Source of all values: a machine-learned model estimating the named method's output, not calculations or measurements. Some random noise has been added.

The table lists the ML-predicted HSE06 neutral binding energy (referenced to the two isolated neutral defects, positive if pairing is favoured) for the F interstitial immediately neighbouring an interstitial Zn atom in SiGe, ordered as zinc blende (the real alloy is random) as 0.73 eV.
For the Mo interstitial as a nearest neighbour of Si occupying one P site in InP (remark: all defects neutral), we find the ML-predicted HSE06 defect-pair binding energy to be about 2.1 eV.
For a system consisting of the C interstitial at the buried interface of YGa6-covered Ge(001) (remark: an idealized interface), the ML-predicted r2SCAN dopant segregation energy is -1.93 eV.
The defect-pair binding energy obtained with ML-predicted HSE06 for substitutional C on the Y site and interstitial Mn side by side in Y2O3 (remark: all defects neutral) is 4.2 eV.
Method: ML-predicted r2SCAN; property: energy of segregation (dopant at the optimal interface site minus dopant in the semiconductor); structure: the Fe_i defect at an interface site in the Ta3Sn/Si(110) stack (remark: an idealized interface); value: about -3.3 eV.
When the Ag interstitial at the junction of amorphous Al2O3 and Si3Ge(001) (remark: an idealized interface; a learned potential made the glass) is treated with ML-predicted r2SCAN, the dopant segregation energy (best interface site relative to the semiconductor interior, negative if the interface is preferred) is -1.7 eV.
In the case of a vacancy with one Te and three Zn on neighbouring lattice sites in silicon, the total binding energy (energy released on assembling the neutral cluster from isolated neutral defects) from ML-predicted HSE06 is about 8.8 eV.
Modelling one Hf atom in place of a host Ge atom adjacent to the Pd_i defect in SiGe, ordered as zinc blende (the real alloy is random) with ML-predicted HSE06, one finds that the defect binding energy (pair and separate parts all uncharged, positive means bound) is 2.0 eV.
The entry for Sn(100)/PtSi(111) (MnP structure) with B at an areal density of 12.8 nm^-2 between film and substrate (remark: not checked against measurements) records the ML-predicted r2SCAN work of separation (relaxed separated slabs minus the joined interface, per unit area, with the impurity on its preferred side) as 1.2 J/m2.
